Neither calculated nor measured, every value below is a machine-learned model's estimate of what the named method would find. Some random noise has been added.

The surrogate HSE06 functional places the pair binding energy (energy of the isolated neutral defects minus that of the neutral pair) for the Ca-on-Ge substitution paired with substitutional Sc on the Si site at nearest-neighbour distance in SiGe at 2.2 eV.
The surrogate HSE06 pair binding energy for a defect pair in SiGe with a single Ru atom replacing Ge next to substitutional Y on the Si site (remark: all defects neutral) is 1.8 eV.
Here the pair stabilization energy (energy saved by combining two neutral defects into a neutral complex) for substitutional Na on the Si site with one Sr atom in place of a host Si atom as its nearest neighbour in SiGe, ordered as zinc blende (the real alloy is random) is given by surrogate HSE06 as 2.3 eV.
Surrogate HSE06 puts the attachment energy (one extra neutral interstitial joining a neutral cluster, positive if bound) for silicon containing the Hf_i defect attached to a vacancy whose nearest neighbours include three Ge at 3.5 eV.
The interstitial-to-cluster binding energy obtained with surrogate HSE06 for interstitial Ti held at the Be4V complex in Ge (remark: all defects neutral) is about 2.19 eV.
Applied to the first-neighbour pair formed by N at an interstitial site and an extra F atom between lattice sites in germanium (remark: all defects neutral), surrogate HSE06 gives the binding energy as 2.3 eV.
For a system consisting of a single Pt interstitial bound to the vacancy-dopant cluster Be3V in Ge (Fd-3m) (remark: all defects neutral), the surrogate HSE06 incremental interstitial binding energy is 3.8 eV.
The entry for a vacancy decorated with one Al and three B on adjacent substitutional sites in Si (remark: all defects neutral) records the surrogate HSE06 total vacancy-dopant binding energy as 2.61 eV.
Note that the surrogate HSE06 trap binding energy (last interstitial only, all species neutral, positive if trapped) for a single N3V defect in Ge (Fd-3m) with a single Na interstitial attached is 3.7 eV.
The predicted neutral-pair binding energy (positive when the pair is more stable than its separate neutral parts) for silicon with In at a site normally held by Si sitting right next to the Li_i defect, using surrogate HSE06, is 1.6 eV.
Here the neutral-pair binding energy for S at an interstitial site and a single C atom replacing Ge side by side in SiGe, ordered as zinc blende (the real alloy is random) is given by surrogate HSE06 as 1.30 eV.
The interstitial trapping energy that surrogate HSE06 assigns to one Sc atom in an interstitial position attached to the vacancy-centred C4V cluster in Si (Fd-3m) (remark: all defects neutral) is 5.52 eV.
Our surrogate HSE06 estimate of the stepwise interstitial binding energy for the complex formed when an extra Co atom between lattice sites joins a complex of one vacancy and four Ga on adjoining lattice sites in silicon (remark: all defects neutral) is 2.1 eV.
The surrogate HSE06 functional places the defect-pair binding energy for the 1NN complex of one W atom in place of a host Ge atom with the Li_Ge substitutional defect in SiGe, ordered as zinc blende (the real alloy is random) (remark: all defects neutral) at 0.6 eV.
In surrogate HSE06, the interstitial trapping energy (energy before capture minus energy after, neutral charge states throughout) associated with the Zn interstitial trapped by a vacancy decorated with two P on adjacent substitutional sites in Si is 5.0 eV.
